Compound, Space group, Method, Remark, Highest-frequency Γ mode without LO–TO splitting [1/cm]
La2Be2O5, C2/c, ML-r2SCANh, without LO-TO splitting, 851